Properties predicted by machine learning for materials that may not exist

ML-r2SCAN+rVV10 with HSE06 band edges gives the LaPO4 (001)/Zn (0001) interface an electron Schottky barrier of 2.97 eV.

ML-r2SCAN+rVV10 with HSE06 band edges gives the corundum-type In2O3 (0001)/Ga (010) interface an electron Schottky barrier of -0.58 eV.

ML-r2SCAN+rVV10 with HSE06 band edges predicts that the LaOBr (001)/Au (111) interface has an electron Schottky barrier of 2.13 eV.

ML-r2SCAN+rVV10 with HSE06 band edges gives the La2SiO5 (100)/TiN (001) interface an electron Schottky barrier of 1.78 eV.

ML-r2SCAN+rVV10 with HSE06 band edges gives the Y2Si2O7 (111)/Co (0001) interface an electron Schottky barrier of 2.46 eV.

ML-r2SCAN+rVV10 with HSE06 band edges gives the InTaO4 (010)/Pb (111) interface an electron Schottky barrier of 1.93 eV.

ML-r2SCAN+rVV10 with HSE06 band edges predicts that the Ca-terminated CaSnO3 (010)/Mo (110) interface has an electron Schottky barrier of 0.07 eV.

ML-r2SCAN+rVV10 with HSE06 band edges predicts that Tl(0001) on LaOCl(001) (matlockite structure) has an electron Schottky barrier of 1.19 eV.